# Neural-network predictions for possibly hypothetical materials (not simulated directly)

SnO$_2$–La$_2$O$_3$–In$_2$O$_3$–SiO$_2$ glass (58.1 mol% SnO$_2$, 18.2 mol% La$_2$O$_3$, 16.9 mol% In$_2$O$_3$, 6.8 mol% SiO$_2$); ML-DFT (r2SCAN) (remark: a learned potential made the glass); static dielectric constant: 16.9
In2Zn3Cs (space group C2/m, monoclinic); ML-DFT (r2SCAN); formation energy: -0.09 eV/atom
monoclinic ZnCuIr$_2$F$_{12}$ (space group C2/c); ML-DFT (r2SCAN) (remark: without LO-TO splitting); highest zone-center phonon: 647 cm-1
monoclinic H$_8$C$_8$IClO (space group P2$_1$/c), (302) surface plane, from the bulk band edges; ML-DFT (r2SCAN); ionization potential: 5.80 eV
Li3YSb2 (space group P-3m1), Li and Y on each other's sites, charge: 0; ML-DFT (r2SCAN); energy to exchange two nearby atoms: 1.64 eV
cubic NiCo$_2$Se$_4$ (space group Fd$\bar{3}$m); ML-DFT (r2SCAN); shear modulus: 45.4 GPa
tetragonal RbAlF$_4$(001) with a hexagonal SrAg$_5$(10$\bar{1}$0) overlayer; ML-r2SCAN+rVV10 (remark: this method failed a lab check); work of separation: 0.35 J/m²
rhombohedral ZnS (space group R3m), Li substitutional on Zn; ML-r2SCAN with HSE06 band edges (remark: further charges may be stable); transition level above valence band (0/-1): 0.29 eV
triclinic ZrSc$_6$RuO$_{12}$ (space group P1), Zr vacancy diffusion, ion charge: 2, path: the easiest; ML-HSE06 on a learned potential's paths; migration barrier: 2.61 eV
Mg$_{35}$In$_{16}$Te$_{25}$Se$_{24}$ glass (at.%); ML-r2SCAN+rVV10 (remark: a learned potential made the glass); density: 4.67 g/cm³
amorphous B38N20Si25H17 at 2.419 g/cm³; ML-r2SCAN+rVV10 (remark: a learned potential made the glass); formation energy: -0.22 eV/atom
orthorhombic HfSnS$_3$ (space group Pnma), Cl substitutional on S; ML-DD-RSH-CAM (remark: further charges may be stable); transition level above valence band (0/-1): 1.82 eV
orthorhombic La$_3$FeO$_6$ (space group Cmc2$_1$); ML-DFT (r2SCAN); electronic permittivity: 4.33
cubic VMn$_2$Si$_6$ (space group Fm$\bar{3}$m); ML-DFT (r2SCAN); resistivity at 300 K: 62 μΩ cm
monoclinic PdPtCl$_6$ (space group C2/m); ML-r2SCAN+rVV10; hole mass: 2.31 m_e
B$_2$O$_3$–La$_2$O$_3$–SiO$_2$ glass (34.7 mol% B$_2$O$_3$, 26.6 mol% La$_2$O$_3$, 38.7 mol% SiO$_2$); ML-DFT (r2SCAN) (remark: a learned potential made the glass); static dielectric constant: 10.6